Please note that all values here are machine-learned estimates of the indicated method's results, not actual calculations or measurements. Some random noise has been added.

Estimated r2SCAN work of separation (relaxed separated slabs minus the joined interface, per unit area, with the impurity on its preferred side) for a layer of K(110) on a substrate of YB6(111) (calcium hexaboride structure) with a sheet density of 1.2e15 O atoms per cm² sandwiched between them (remark: not checked against measurements): 0.9 J/m2.
For W(110) on WO2(111) (tugarinovite structure) with Mg impurities at 1.4e15 cm⁻² trapped beneath the film (remark: not checked against measurements), the estimated r2SCAN work of separation (relaxed separated slabs minus the joined interface, per unit area, with the impurity on its preferred side) is about 1.78 J/m².
Next is Sr2TiO4(001) (K2NiF4 structure) coated with Ir(111), with F at an areal density of 6.0 nm^-2 at the boundary (remark: this method failed a lab check: a work of adhesion's change between two substrates), where estimated r2SCAN+rVV10 puts the work of separation (relaxed separated slabs minus the joined interface, per unit area, with the impurity on its preferred side) at about 1.60 J/m².
For the work of separation for Ir(001) bonded to rutile-type IrO2(101) with C at an areal density of 11.6 nm^-2 in between (remark: this method has passed no lab check, and failed one on pairs that react), the estimated r2SCAN+rVV10 value is 3.0 J/m².
